Estimated by a model fitted to DFT

Pnma TiSi(110) on F-43m CdS(110) / ML-r²SCAN+rVV10 (remark: this method failed a lab check: work of separation) / interfacial work of separation 1.21 J/m2
P6/mmm YCu₅(112̄1)/P6̄m2 WN(101̄0) interface / ML-r²SCAN+rVV10 / interfacial work of separation 2.43 J/m2
R3̄m PtTe(0001)/I4/mcm CoSn₂(101) interface / ML-r²SCAN+rVV10 / interfacial work of separation 0.67 J/m2
I4/mmm MoSi2(101) on I4/mmm TiH2(112) / ML-r²SCAN+rVV10 / interfacial work of separation 2.39 J/m2
P6₃/mmc Ti(101̄0)/I4₁md TaAs(001) interface / ML-r²SCAN+rVV10 / interfacial work of separation 4.88 J/m2
P2₁/c HfO₂(111)/Fm3̄m LuN(100) interface / ML-r²SCAN+rVV10 / interfacial work of separation 1.06 J/m2
Pm3̄m BaSnO₃(100)/Fm3̄m NaH(100) interface / ML-r²SCAN+rVV10 / interfacial work of separation 1.51 J/m2
Im-3m Ta(110) on P63mc CdS(0001)B / ML-r²SCAN+rVV10 (remark: this method failed a lab check: work of separation) / interfacial work of separation 3.15 J/m2
P6/mmm NdGa2(10-11) on I4/mmm Tb2O2Te(101) / ML-r²SCAN+rVV10 (remark: this method failed a lab check: work of separation) / interfacial work of separation 1.41 J/m2
I4̄2d CuPN₂(110)/R3̄ SbI₃(0001) interface / ML-r²SCAN+rVV10 / interfacial work of separation 0.44 J/m2
F4̄3m ZnTe(110)/P3̄m1 BaMg₂Bi₂(0001) interface / ML-r²SCAN+rVV10 / interfacial work of separation 0.51 J/m2
Cmcm InI(111)/I4/mmm La₂O₂Te(102) interface / ML-r²SCAN+rVV10 / interfacial work of separation 0.56 J/m2
Pm3̄m VRh₃(111)/I4/mmm OsAl₂(110) interface / ML-r²SCAN+rVV10 (remark: this method failed a lab check: work of separation) / interfacial work of separation 4.9 J/m2
Pnma Ca₂Ge(001)/P4̄2₁m BaSe₃(001) interface / ML-r²SCAN+rVV10 / interfacial work of separation 1.89 J/m2
P4/mmm TaRu(101)/P3̄m1 SiTe₂(011̄1) interface / ML-r²SCAN+rVV10 / interfacial work of separation 2.99 J/m2
I41/amd YPO4(100) on Fm-3m Rb2PtCl6(111) / ML-r²SCAN+rVV10 / interfacial work of separation 0.53 J/m2
Fm3̄m Ir(100)/Cmc2₁ BaZnF₄(010) interface / ML-r²SCAN+rVV10 (remark: this method failed a lab check: work of separation) / interfacial work of separation 0.47 J/m2
Fm-3m HgPo(100) on Fm-3m Rb2TeCl6(100) / ML-r²SCAN+rVV10 (remark: this method failed a lab check: work of separation) / interfacial work of separation 0.23 J/m2
R3̄m KPrS₂(101̄4)/Fm3̄m NaBr(110) interface / ML-r²SCAN+rVV10 / interfacial work of separation 0.43 J/m2
Fm-3m HfO2(111) on F-43m SiC(110) / ML-r²SCAN+rVV10 / interfacial work of separation 2.25 J/m2
Cmcm YGe3(010) on P21/c Ca3WO6(001) / ML-r²SCAN+rVV10 (remark: this method failed a lab check: work of separation) / interfacial work of separation 2.16 J/m2
P4₂/mnm RuO₂(100)/I4̄2d CuGaS₂(110) interface / ML-r²SCAN+rVV10 (remark: this method failed a lab check: work of separation) / interfacial work of separation 0.81 J/m2
P4₂/mnm MoO₂(001)/I4/mcm Zr₂Si(001) interface / ML-r²SCAN+rVV10 / interfacial work of separation 4.46 J/m2
I4/mmm TiH₂(101)/P2₁3 CoSi(111) interface / ML-r²SCAN+rVV10 / interfacial work of separation 3.29 J/m2
Fm3̄m YSb(100)/P6₃/mmc Tc(101̄0) interface / ML-r²SCAN+rVV10 / interfacial work of separation 2.52 J/m2
P4₃2₁2 Y₂Ge₂O₇(001)/P4₂/mmc PtS(101) interface / ML-r²SCAN+rVV10 / interfacial work of separation 1.18 J/m2
R-3 In6WO12(0001) on P63/mmc MoS2(0001) / ML-r²SCAN+rVV10 / interfacial work of separation 0.37 J/m2
P6₃mc CdBr₂(0001)/R3̄m Ba₂NF(011̄2) interface / ML-r²SCAN+rVV10 / interfacial work of separation 0.39 J/m2
Cmce Bi₂TeO₆(010)/Fm3̄m Na₂O(110) interface / ML-r²SCAN+rVV10 / interfacial work of separation 1.44 J/m2
Pm-3n W(110) on R-3m LiPb(11-20) / ML-r²SCAN+rVV10 / interfacial work of separation 2.4 J/m2
Pm-3m Fe4N(111) on Pm-3m MgPd(111) / ML-r²SCAN+rVV10 / interfacial work of separation 2.96 J/m2
Mo₂C(110)/TiAl(101) interface / ML-r²SCAN+rVV10 (remark: this method has passed no lab check, and failed one on pairs that react) / interfacial work of separation 3.87 J/m2